{"formula": "Mg4MnTe4O", "sg": "I-4, tetragonal", "xc": "ML-r2SCAN+rVV10", "CBM effective mass [m0]": 1.0}
{"formula": "melt-quenched amorphous SiAlTiON (15.5 at.% Si, 13.9 at.% Al, 9.3 at.% Ti, 42.9 at.% O and 18.4 at.% N)", "xc": "ML-r2SCAN+rVV10", "remark": "a learned potential made the glass", "per-atom formation energy [eV atom⁻¹]": -2.5}
{"formula": "CaTa2TiFe2As4Rh2", "sg": "P-1", "xc": "ML-r2SCAN", "predicted bandgap energy [eV]": 0.0}
{"formula": "Cu(111)–single-layer ZrS3 interface", "xc": "ML-r2SCAN+rVV10 with HSE06 band edges", "remark": "this method failed a lab check", "n-SBH [eV]": 0.2}
{"formula": "BaTiNb3Rh2", "sg": "F-43m, cubic", "xc": "ML-r2SCAN", "predicted bandgap energy [eV]": 0.0}
{"formula": "BAs(001) with an YIn3 overlayer", "xc": "ML-r2SCAN", "interface energy E_int [J/m^2]": 0.2}
{"formula": "Pd-terminated PdCoO2(0001) with an In(101) overlayer", "xc": "ML-r2SCAN+rVV10", "remark": "this method failed a lab check", "work of separation [J/m^2]": 3.7}
{"formula": "InP/Al0.4375Ga0.5625As0.4375Sb0.5625 interface, (001) orientation, at the in-plane lattice constant of InAs0.125P0.875", "xc": "ML-HSE06 + SOC", "remark": "this method failed a lab check", "E_v(InP) - E_v(Al0.4375Ga0.5625As0.4375Sb0.5625) [eV]": -0.7}
{"formula": "BiSb2IrO8", "sg": "Cmmm, orthorhombic", "xc": "ML-r2SCAN+U", "B_0 [GPa]": 184}
{"formula": "chalcopyrite silver aluminum telluride", "xc": "an ML model of an optimally tuned hybrid with spin-orbit coupling", "predicted bandgap energy [eV]": 2.3}
{"formula": "Ca2IrAs", "sg": "Amm2, orthorhombic", "case": "(031) surface plane", "xc": "ML-r2SCAN+rVV10", "vacuum work function [eV]": 3.1}
{"formula": "a-Fe-B-P (17 at.% B and 9 at.% P, balance Fe)", "xc": "ML-r2SCAN", "remark": "a learned potential made the glass; the modulus is about 15% above a fully relaxed glass's", "Young's modulus (Y) [GPa]": 168}
{"formula": "Cu2Ga2Se3S", "sg": "C2", "case": "Mn on Cu's site, in the growth that favours it most", "xc": "ML-r2SCAN with HSE06 band edges", "remark": "further charges may be stable", "formation energy (E_F = E_g/2) [eV]": 0.3}
{"formula": "Ag2AuZn6", "sg": "C2/c, monoclinic", "xc": "ML-r2SCAN", "B_0 [GPa]": 101}
{"formula": "LiCl(110) with an Ag(001) overlayer", "xc": "ML-r2SCAN+rVV10 with HSE06 band edges", "n-SBH [eV]": 3.7}
{"formula": "Ga3AlO6", "sg": "R-3, rhombohedral", "case": "substitutional magnesium impurity at the aluminum site (Mg_{Al})", "xc": "ML-DD-RSH-CAM", "remark": "further charges may be stable", "acceptor level (0/−1) above E_v [eV]": 1.9}
{"formula": "3C-SiC(001) with a V3Rh overlayer", "xc": "ML-r2SCAN with HSE06 band edges", "remark": "this method failed a lab check", "n-SBH [eV]": 0.4}
{"formula": "Li3As(0001) on BaTiSi3O9(0001)", "xc": "ML-r2SCAN+rVV10 with HSE06 band edges", "E_v(Li3As) - E_v(BaTiSi3O9) [eV]": 3.6}
{"formula": "GaSb0.75As0.25/GaSb interface, (001) orientation, at the in-plane lattice constant of InAs", "xc": "ML-HSE06 + SOC", "remark": "this method failed a lab check", "E_v(GaAs0.25Sb0.75) - E_v(GaSb) [eV]": -0.1}
{"formula": "PrRhC2", "sg": "Amm2, orthorhombic", "case": "(122) surface plane", "xc": "ML-r2SCAN", "E_surf [J/m^2]": 1.4}
{"formula": "Ca3Nb4HgO14", "sg": "P1, triclinic", "xc": "ML-r2SCAN", "ΔE_f [eV atom⁻¹]": -2.9}
{"formula": "Fr2CaTiSi4O12", "sg": "Pmm2, orthorhombic", "xc": "ML-r2SCAN", "ion-clamped dielectric constant (r²SCAN)": 2.7}
{"formula": "Sr2PoBr2", "sg": "P-3m1, trigonal", "xc": "ML-r2SCAN+rVV10", "m_h [m0]": 1.2}
{"formula": "LaY7Se4O8", "sg": "I4/mmm, tetragonal", "case": "(001) surface plane", "xc": "ML-r2SCAN+rVV10", "IP [eV]": 6.3}
{"formula": "SrRh2As2", "sg": "I4/mmm, tetragonal", "case": "As/Rh site exchange, charge: 0", "xc": "ML-r2SCAN", "total energy change on exchanging the positions of two nearby atoms [eV]": 2.6}
{"formula": "TaSn7", "sg": "R-3m, rhombohedral", "xc": "ML-r2SCAN", "plasma energy ħω_p [eV]": 4.6}
{"formula": "Ba4Sn3O10", "sg": "I4/mmm, tetragonal", "case": "substitutional nitrogen impurity at the oxygen site (N_{O})", "xc": "ML-HSE06", "remark": "further charges may be stable", "donor level (+1/0) above E_v [eV]": 1.2}
{"formula": "Pd2IrAl2", "sg": "R-3m, rhombohedral", "xc": "ML-r2SCAN", "plasma energy ħω_p [eV]": 5.5}
{"formula": "AuHSeO3", "sg": "P212121, orthorhombic", "xc": "ML-r2SCAN", "remark": "without LO-TO splitting", "ω_max(Γ) [1/cm]": 2891}
{"formula": "Fm-3m Au(111) on P63/mmc LiO(10-10)", "xc": "ML-r2SCAN+rVV10 with HSE06 band edges", "remark": "this method failed a lab check", "n-SBH [eV]": 3.2}
{"formula": "Si2Pt3Ni", "sg": "P-3m1, trigonal", "xc": "ML-r2SCAN", "predicted bandgap energy [eV]": 0.0}
{"formula": "Hf", "sg": "P63/mmc", "case": "dilute Zr solute", "xc": "ML-r2SCAN", "solution energy referenced to the solute's elemental chemical potential [eV]": 0.1}